Estimated by a model fitted to DFT

crystal; symmetry; system; method; result
β-Ga2O3; -; complex of B at a Ga site and Hf on the Ga site; estimated HSE06; charge-neutral pair binding energy 0.19 eV
α-Al2O3; -; complex of substitutional La on the Al site and a single S atom replacing O at nearest-neighbour separation; surrogate HSE06; binding energy (positive if they attract) (La_Al(0) + S_O(+2) → La_Al–S_O(+2)) 1.39 eV
4H-SiC; -; nearest-neighbour pair of substitutional Pt on the Si site and a single C interstitial; ML-HSE06; binding energy evaluated at mid-gap 2.61 eV
zinc-blende AlAs; F-43m; nitrogen substituting for arsenic next to tellurium in place of one arsenic atom; ML-estimated HSE06; energy released by the reaction N_As(0) + Te_As(+1) + 2 e⁻ → N_As–Te_As(-1) 0.15 eV
wurtzite AlN; P63mc; nearest-neighbour configuration of the As-on-N substitution and As at a site normally held by N; ML-estimated HSE06; fixed-charge binding energy (q = +3) 0.98 eV
rutile TiO2; -; F_O substitution beside substitutional Be on the Ti sublattice; ML-estimated HSE06; binding energy (positive if they attract) (between neutral defects) 2.68 eV
monoclinic ZrO2; P21/c; interstitial O atom with the Se-on-O substitution as its nearest neighbour; ML-HSE06; binding energy (positive if they attract) (Se_O(0) + O_i(0) → Se_O–O_i(0)) 1.05 eV
zircon, ZrSiO4; -; complex of substitutional F on the O site and the F-on-O substitution at nearest-neighbour separation; ML-estimated HSE06; binding energy for F_O(-1) + F_O(+1) → F_O–F_O(0) 1.16 eV
diamond cubic Si; -; Pt_Si-Sc_Si pair; ML-predicted HSE06; binding energy of the 0 complex 1.21 eV
cassiterite (SnO2); -; Ta_Sn substitutional defect adjacent to interstitial Cr; ML-predicted HSE06; pair binding energy at total charge +4 -1.01 eV
polar orthorhombic HfO2; -; Y at a Hf site paired with a K interstitial; ML-HSE06; reaction energy gain for Y_Hf(0) + K_i(+1) → Y_Hf–K_i(+1) 0.18 eV
A-La2O3; -; complex of Ge in place of one La atom and Sc replacing a La atom; ML-HSE06; defect-pair binding energy for Ge_La(+1) + Sc_La(+1) → Ge_La–Sc_La(+2) 0.35 eV